Surrogate-model predictions

Formula & Symmetry & System & Method & Remark & Result \\
\hline
m-zirconia & - & Hf–As defect pair (Hf$_{\mathrm{Zr}}$–As$_{\mathrm{O}}$) & ML-estimated HSE06 & shallow levels aren't counted & (2+/+) CTL below the CBM 2.93 eV \\
monoclinic HZO & No. 7 & Fe–Al defect pair (Fe$_{\mathrm{i}}$–Al$_{\mathrm{Hf}}$), alloy in an ordered configuration & estimated HSE06 & shallow levels aren't counted & (0/−) CTL above the VBM 4.07 eV \\
2H-tungsten disulfide & - & N–Lu defect pair (N$_{\mathrm{S}}$–Lu$_{\mathrm{W}}$) & ML-estimated HSE06 & shallow levels aren't counted & (0/−) CTL above the VBM 0.24 eV \\
4H-silicon carbide & - & N–F defect pair (N$_{\mathrm{Si}}$–F$_{\mathrm{Si}}$) & estimated HSE06 & - & pair binding energy (positive if bound) for E$_{F}$ at the CBM 1.84 eV \\
beta-Si3N4 & P63/m & Sn on Si's site next to Ti on Si's site & ML-predicted HSE06 & - & pair binding energy (positive if bound) for Sn$_{\mathrm{Si}}^{×}$ + Ti$_{\mathrm{Si}}$′ → (Sn$_{\mathrm{Si}}$–Ti$_{\mathrm{Si}}$)′ 0.01 eV \\
θ-alumina & - & Cu–Cl defect pair (Cu$_{\mathrm{Al}}$–Cl$_{\mathrm{O}}$) & ML-predicted HSE06 & - & pair binding energy (positive if bound) for neutral defects 6.44 eV \\
ferroelectric orthorhombic hafnium oxide & - & Sr–S defect pair (Sr$_{\mathrm{Hf}}$–S$_{\mathrm{O}}$) & estimated HSE06 & shallow levels aren't counted & (0/2−) CTL above the VBM 2.52 eV \\
beta-gallium oxide & No. 12 & Sn–N defect pair (Sn$_{\mathrm{Ga}}$–N$_{\mathrm{O}}$) & ML-estimated HSE06 & shallow levels aren't counted & (5+/2+) CTL below the CBM 3.63 eV \\